Estimated by a model fitted to DFT

crystal, space group, case, functional, remark, result
4H-SiC, P63mc, "Ta on Si's site next to vanadium (V, which isn't a vacancy) on Si's site", ML-hybrid DFT (HSE06), -, binding energy (positive if they attract) (Ta_Si(0) + vanadium_Si(-1) → Ta_Si–vanadium_Si(-1)) 0.57 eV
rutile GeO2, -, nearest-neighbor pair of substitutional titanium on the germanium sublattice and a gallium atom occupying a germanium site, ML-predicted HSE06, -, binding energy of the complex formed via Ga_Ge(-1) + Ti_Ge(0) → Ga_Ge–Ti_Ge(-1) 0.03 eV
HfO2, Pca21, "interstitially diffusing W, q = +4, polar orthorhombic", ML-estimated HSE06, -, diffusion barrier 2.67 eV
Si-I, -, nearest-neighbour pair of a single C atom replacing Si and a single Co interstitial, ML-predicted HSE06, -, "complex binding energy, C_Si(0) + Co_i(0) → C_Si–Co_i(0) 0.08 eV"
AlN, P63mc, "migration of interstitial Ti, wurtzite, charge +3", surrogate r2SCAN, -, hopping barrier for long-range diffusion 2.09 eV
HfZrO4, Pc, "Sr atom occupying a Hf site beside C replacing an O atom, an ordered alloy", ML-predicted HSE06, shallow levels aren't counted, transition level above valence band (-2/-4) 3.9 eV